Estimates, from a fitted model

Columns: ML-estimated elastic constant C13 [GPa]; ML-estimated incompressibility [GPa]
Co2O3 167 236
F5I2RhSr2 26.3 36.7
Ta5InO14 115 194
CrFSr 37.4 52
fluoralforsite (Ba5FO12P3) 51 75
HfIn3 50.0 80
AgCeS8Se2Sn8 26.0 41.2
In0.87Sc0.13N 107 131
GePd3 141 176
H6N4W 21.5 23.8
NNaS3 12.8 16.1
Au6Os3Pd8 164 199
La1.76Sr0.24CuO4 99 134
F2 2.73 4.01
Yb2Rh2Al (P4/mbm) 68 114
AgMn0.03Co0.97O2.058 105 172
Sm0.9Yb0.1 22.7 32.5
PRhSm 109 136